Machine-learning estimates, not calculations

formula & method & remark & result \\
\hline
I4/mmm Hf3Te2(001) on C2/m Sb2AsS2(20-1) & estimated r2SCAN+rVV10 & this method failed a lab check: work of separation & ideal work of separation (W$_{sep}$) 0.35 J m-2 \\
D0a TaNi$_{3}$ (010) on a hexagonal YGa$_{2}$ (10$\bar{1}$1) substrate & estimated r2SCAN+rVV10 & - & ideal work of separation (W$_{sep}$) 3.56 J m-2 \\
tetragonal CoPt (001) on a tetragonal Pd$_{4}$Se (001) substrate & estimated r2SCAN+rVV10 & - & ideal work of separation (W$_{sep}$) 3.8 J m-2 \\
cubic Ir (110) on a hexagonal Re (0001) substrate & estimated r2SCAN+rVV10 & - & ideal work of separation (W$_{sep}$) 5.56 J m-2 \\
tetragonal CoSn$_{2}$ (101) on an orthorhombic FeP$_{2}$ (010) substrate & estimated r2SCAN+rVV10 & this method failed a lab check: work of separation & ideal work of separation (W$_{sep}$) 2 J m-2 \\
bcc Nb (110) on a L12 NbRh$_{3}$ (110) substrate & estimated r2SCAN+rVV10 & - & ideal work of separation (W$_{sep}$) 5.03 J m-2 \\
CrB-type NiB (111) on an orthorhombic W$_{2}$C (111) substrate & estimated r2SCAN+rVV10 & - & ideal work of separation (W$_{sep}$) 4.11 J m-2 \\
cubic Ir (100) on a cubic La (111) substrate & estimated r2SCAN+rVV10 & - & ideal work of separation (W$_{sep}$) 4.7 J m-2 \\
cubic CeO$_{2}$ (110) on an orthorhombic HfGeTe$_{4}$ (010) substrate & estimated r2SCAN+rVV10 & - & ideal work of separation (W$_{sep}$) 0.4 J m-2 \\
TiN(001) on Al2O3(01−12) (corundum structure) & estimated r2SCAN+rVV10 & this method failed a lab check: a work of adhesion's change between two substrates & separation work 1.17 J m-2 \\
hexagonal Cd (10$\bar{1}$0) on a hexagonal LiO (0001) substrate & estimated r2SCAN+rVV10 & this method failed a lab check: work of separation & ideal work of separation (W$_{sep}$) 0.84 J m-2 \\
orthorhombic SrSnO$_{3}$ (001) on an orthorhombic Sb$_{2}$Se$_{3}$ (100) substrate & estimated r2SCAN+rVV10 & - & ideal work of separation (W$_{sep}$) 0.62 J m-2 \\
cubic HoTe (100) on a cubic PbSe (110) substrate & estimated r2SCAN+rVV10 & this method failed a lab check: work of separation & ideal work of separation (W$_{sep}$) 0.85 J m-2 \\
Co (0001) bonded to Ni$_{2}$B (112) (CuAl2 type) & estimated r2SCAN+rVV10 & this method has passed no lab check, and failed one on pairs that react & separation work 4.08 J m-2 \\
Pm-3m BaSnO3(110) on Pnma LaLuO3(001) & estimated r2SCAN+rVV10 & - & ideal work of separation (W$_{sep}$) 3.02 J m-2 \\
CsCl-type PrHg (111) on a cubic LaPt$_{2}$ (111) substrate & estimated r2SCAN+rVV10 & - & ideal work of separation (W$_{sep}$) 3.02 J m-2 \\
tetragonal Si$_{3}$Ge (210) [diamond structure (310)] on an orthorhombic BaZnF$_{4}$ (010) substrate & estimated r2SCAN+rVV10 & - & ideal work of separation (W$_{sep}$) 0.63 J m-2 \\
fcc Cu (110) on a tetragonal Co$_{2}$B (211) substrate & estimated r2SCAN+rVV10 & - & ideal work of separation (W$_{sep}$) 3.48 J m-2 \\
P63/mmc Ta2GaC(0001) on Pm-3m TmMg(100) & estimated r2SCAN+rVV10 & - & ideal work of separation (W$_{sep}$) 3.37 J m-2 \\
CuPd (110) bonded to SnO$_{2}$ (101) (rutile type) & estimated r2SCAN+rVV10 & this method failed a lab check: a work of adhesion's change between two substrates & separation work 1.78 J m-2 \\
bcc Li (100) on a tetragonal CdSiAs$_{2}$ (110) substrate & estimated r2SCAN+rVV10 & this method failed a lab check: work of separation & ideal work of separation (W$_{sep}$) 1.71 J m-2 \\
Fm-3m NaCl(110) on Fm-3m KF(100) & estimated r2SCAN+rVV10 & - & ideal work of separation (W$_{sep}$) 0.35 J m-2 \\
hexagonal SrAg$_{5}$ (11$\bar{2}$1) on a C15 YPt$_{2}$ (110) substrate & estimated r2SCAN+rVV10 & - & ideal work of separation (W$_{sep}$) 2.36 J m-2 \\
monoclinic ScNbO$_{4}$ (110) on a β-TeO$_{3}$ (01$\bar{1}$2) substrate & estimated r2SCAN+rVV10 & - & ideal work of separation (W$_{sep}$) 1.56 J m-2 \\
I-42d ZnSnP2(110) on Pm-3m BaSnO3(110) & estimated r2SCAN+rVV10 & - & ideal work of separation (W$_{sep}$) 1.48 J m-2 \\
monoclinic CoGe (001) on a cubic La (111) substrate & estimated r2SCAN+rVV10 & - & ideal work of separation (W$_{sep}$) 3.56 J m-2 \\
cubic TiW (100) [bcc (100)] on a cubic ScNiSb (100) substrate & estimated r2SCAN+rVV10 & this method failed a lab check: work of separation & ideal work of separation (W$_{sep}$) 3 J m-2 \\
cubic Ba$_{2}$MgWO$_{6}$ (111) on a trigonal MgI$_{2}$ (0001) substrate & estimated r2SCAN+rVV10 & - & ideal work of separation (W$_{sep}$) 0.36 J m-2 \\
cubic LaPb$_{3}$ (100) on a tetragonal Nb$_{21}$S$_{8}$ (100) substrate & estimated r2SCAN+rVV10 & - & ideal work of separation (W$_{sep}$) 2.05 J m-2 \\
rock-salt LiF (100) on a tetragonal InGaAs$_{2}$ (001) [zincblende (100)] substrate & estimated r2SCAN+rVV10 & - & ideal work of separation (W$_{sep}$) 0.34 J m-2 \\
bcc W (111) on a tetragonal Hf$_{5}$Te$_{4}$ (100) substrate & estimated r2SCAN+rVV10 & - & ideal work of separation (W$_{sep}$) 2.79 J m-2 \\
tetragonal PdHg (111) on a L12 VIr$_{3}$ (100) substrate & estimated r2SCAN+rVV10 & - & ideal work of separation (W$_{sep}$) 3.83 J m-2 \\